Estimates for ideal, clean interfaces

| formula | theory | remark | ideal work of separation [J/m²] |
|---|---|---|---|
| Cu(110) [Fm-3m] on top of CuI(11-20) [P6_3mc] | ML-predicted r2SCAN+rVV10 | this method failed a lab check: work of separation | 1.2 |